These calculated values have been blurred a little, so none is exact

cubic BN, Ti_i [+2] by approximate HSE06 -> migration enthalpy (in all three dimensions) 1.08 eV
alpha-quartz SiO2 [P3221], C on O's site next to Ga on Si's site by approximate HSE06 (remark: C_O–Ga_Si(+3) can rearrange into a lower defect; C_O–Ga_Si(+3) may not be converged; C_O–Ga_Si(+1) has rearranged away from the named sites; C_O–Ga_Si can rearrange into a lower defect; the host may rearrange around C_O–Ga_Si(+3)) -> E_C − ε(+3/+1) 5.94 eV
quartz-type GeO2, Hf_Ge-V_O pair by approximate HSE06 -> binding energy (positive if they attract) (between neutral defects) -0.44 eV
alpha-Al2O3, complex of carbon substituting for aluminum and zirconium replacing an aluminum atom by approximate HSE06 (remark: C_Al–Zr_Al(0) has rearranged away from the named sites) -> binding energy (positive if they attract) (C_Al(-1) + Zr_Al(+1) → C_Al–Zr_Al(0)) 2.09 eV